Estimates, from a fitted model

# ML-estimated E_g [eV]; ML-estimated enthalpy of formation ΔH_f [eV/atom]; ML-estimated Debye temperature [K]; ML-estimated tensile modulus [gigapascals]; ML-estimated high-frequency relative permittivity
Ca$_{0.87}$Pb$_{0.13}$Cu$_2$O$_2$: 2.99 -1.5 297 75 5.6
KAg$_5$Se$_3$: 0.78 -0.37 160 34.7 8.5
Co$_3$Sn$_{1.67}$In$_{0.33}$S$_2$: 0.25 -0.38 341 146 21.2
K$_{11}$SmZn$_4$Sn$_4$Se$_{19}$: 2.17 -1.1 181 28.6 4.77
Zn$_{0.01}$Ga$_{0.99}$Sb$_{0.9}$Te$_{0.1}$: 0.74 -0.23 261 77 14.1
Ba$_6$La$_2$Ti$_4$O$_{17}$: 3.94 -3.4 375 129 4.32
Be$_2$Si$_{0.7}$Ge$_{0.3}$O$_4$ [R$\bar{3}$, #148]: 7.54 -3.0 867 251 2.75
Zr$_{0.9}$Ti$_{0.1}$S$_3$: 1.81 -1.6 302 64 7.0
Cu$_3$TaS$_{3.6}$Se$_{0.4}$: 2.69 -0.70 257 61 5.6
AgAl0.94Fe0.06O2: 3.05 -2.2 444 164 4.82
Zn$_{0.9}$Sb$_{0.1}$O [P6$_3$mc, #186]: 3.20 -1.7 405 113 3.75
TlTbS$_2$ [R$\bar{3}$m, #166]: 2.00 -1.7 209 68 6.9
AgSbO$_2$: 2.56 -1.0 208 45.3 5.4
KRuO$_3$: 0.53 -1.4 329 72 8.1
SmNb$_2$BiO$_8$: 3.44 -2.8 365 135 5.3
CuGeS$_2$: 1.86 -0.41 330 84 8.8